# Neural-network predictions for possibly hypothetical materials (not simulated directly)

Formula, Space group, System, Theory, Remark, Result
elpasolite Rb2KInF6, -, -, ML-r2SCAN shifted to the HSE06 gap, -, estimated absorption threshold measured from the band-gap energy 0.446 eV
cubic BaTe(100) deposited on rhombohedral B(11-20), -, -, ML-r2SCAN+rVV10, -, dipole potential step across the interface -0.95 eV
Al8Ni7Se20, #12, -, ML-r2SCAN+rVV10, -, theoretical density 5.05 g/cm^3
B2 HoRh(100) deposited on ferroelectric orthorhombic ZrO2(100), -, -, ML-r2SCAN+rVV10, -, d_min (film–substrate) 2.16 Å
La2ScZn, #44, -, ML-r²SCAN, -, position of the reflectivity dip 642 nm
Ba2AgSi3, #69, -, ML-r²SCAN, -, volume-normalised absorption cross-section of a small spherical particle in water over 400–700 nm 11.9 μm²/μm³
Sr3GeO, I4/mcm, -, ML-r2SCAN + spin-orbit coupling, -, SOC-induced valence-band spin splitting 0.00 meV
SnCaBr6, #148, -, ML-r2SCAN+U, -, C12 6 GPa
La5GaSe8, I-4, -, ML-r2SCAN+rVV10, -, F_vib including zero-point energy at 600 K -213 meV atom⁻¹
CoIrZnGa, F-43m, -, ML-r²SCAN, -, max. atomic-sphere spin moment m_s 1.31 μB
Y3Mg15MnZn2, P4/mbm, -, ML-r²SCAN, -, imaginary part of the interband dielectric function at 1.25 eV 38.3
MnGeO4, #13, (010) surface plane, ML-r2SCAN+U, -, estimated band gap at the surface 1.27 eV
Rb3Sr2Nb2Zn15, #189, -, ML-r²SCAN, -, energy of cohesion 1.87 eV/atom
SrAlTi5O2N7, #1, -, ML-r²SCAN, -, Θ_D 577 K
Be2TeS, #122, -, ML-r²SCAN, -, band gap pressure coefficient -33 meV/GPa
Ca3Al3Ge2SbO14, P321, at 300 K, ML-r²SCAN, -, median mean free path (MFP) of heat-conducting phonons 1.55 nm
Be2IrAuN, #123, -, ML-r²SCAN, -, reflectance at a wavelength of 450 nm 51.8 %
YPdCuSn2, #119, -, ML-r²SCAN, -, C44 25.4 GPa
RbNb3O8, #63, -, ML-r2SCAN shifted to the HSE06 gap, -, refractive index at a wavelength of 589 nm 2.06
Hf5Ga3/CdS(000-1) interface, -, -, ML-r2SCAN with HSE06 band edges, this method failed a lab check, p-SBH 1.92 eV
Fe4Mo2Pt3, C2/m, -, ML-r²SCAN, -, "normalized volume derivative of the magnetic moment, (V/M)(dM/dV) 0.91"
C3H10Br5Hg2B, #2, -, ML-r2SCAN + spin-orbit coupling, -, band gap E_g including spin-orbit coupling (r2SCAN) 2.77 eV
"trigonal SnS2(0001)/cubic Ge(100) heterointerface, lattice match 4", -, -, ML-r2SCAN+rVV10 with HSE06 band edges, -, E_c(film) - E_c(substrate) 0.01 eV
CaGa2Ge2O8, P-3, -, ML-r²SCAN, -, modulus of hydrostatic compression 96 GPa
Y4Pd3Li, #25, -, ML-r²SCAN, -, N(E_F) including spin-orbit coupling 0.66 per eV per atom
BaCo2B2, I4/mmm, (103) surface, ML-r²SCAN, -, mean in-plane tensile surface stress 0.36 N/m
PbPdMo2O7, P63mc, -, ML-r2SCAN shifted to the HSE06 gap, -, direct absorption onset at α = 1 μm⁻¹ 2.55 eV
a-Si0.65Al0.21Zr0.14O0.889N0.671, -, -, ML-r2SCAN+rVV10, a learned potential made the glass, bond length (mean) 1.810 Å
AlCo3Ge, #99, -, ML-r²SCAN, -, C12 105 GPa
Ba6HgHf(BO3)6, #148, temperature: 300 K, ML-r²SCAN, -, median τ of heat-carrying phonons 8.2 ps
RbLiMgPo2, I-4m2, -, ML-r2SCAN + spin-orbit coupling, -, spin-splitting parameter α of the valence band 0.1437 eV Å
Cs4Bi3O2F15, #25, -, ML-HSE06, -, bandgap calculated with spin–orbit coupling (SOC) 3.51 eV